Estimated by a model fitted to DFT

At the estimated r2SCAN level, diffusing Pd interstitials with charge +2 in wurtzite AlN shows a migration barrier of 1.56 eV.

According to estimated r2SCAN, Co interstitial, q = +3 in BN (hexagonal) has a hopping barrier for long-range diffusion of 0.71 eV.

At the estimated r2SCAN level, Pd_i in the +1 charge state in WS2 (P63/mmc) (bulk 2H) shows a long-range migration barrier of 0.76 eV.

According to ML-predicted HSE06, Br in interstitial configuration, q = +1 in ZnS (zinc-blende) has a migration barrier of 0.75 eV.

At the ML-predicted r2SCAN level, Sr_B + V_B complex, q = +2 in BAs (zinc-blende) shows a hopping barrier for long-range diffusion of 3.6 eV.

At the ML-estimated HSE06 level, B migration by the interstitial mechanism in Si3N4 (P63/m) (β-phase, charge +3) shows a migration enthalpy of 0.71 eV.

At the surrogate HSE06 level, Ti in interstitial configuration in charge state +3 in Y2O3 (Ia-3) (bixbyite) shows a migration barrier of 2.02 eV.

At the ML-estimated r2SCAN level, the Pd interstitial carrying total charge +2 in monoclinic HfO2 shows a migration barrier of 3.72 eV.

At the ML-estimated r2SCAN level, the interstitial Y atom with charge +3 in zinc-blende ZnSe shows a migration enthalpy of 1.39 eV.

At the ML-predicted r2SCAN level, Pd migration by the interstitial mechanism in ZrO2 (P42/nmc) (tetragonal, charge +3) shows a migration barrier of 1.99 eV.

At the ML-predicted r2SCAN level, P migration by the interstitial mechanism in MoS2 (P63/mmc) (bulk 2H, charge 0) shows a diffusion barrier of 0.83 eV.

According to estimated r2SCAN, Se migration by the interstitial mechanism in YOF (R-3m) (rhombohedral, charge -2) has a migration enthalpy of 1.87 eV.

At the ML-HSE06 level, the C interstitial in charge state +2 in Al2O3 (θ-phase) shows a migration enthalpy of 1.45 eV.

According to estimated HSE06, interstitial W atoms with charge +2 in InP (zinc-blende) has an activation energy for migration of 1.39 eV.

At the estimated r2SCAN level, Br_int in the +3 charge state in SiO2 (α-quartz) shows a long-range migration barrier of 0.85 eV.

According to estimated HSE06, interstitial Ge atoms with charge +4 in bixbyite Sc2O3 has a hopping barrier for long-range diffusion of 2.13 eV.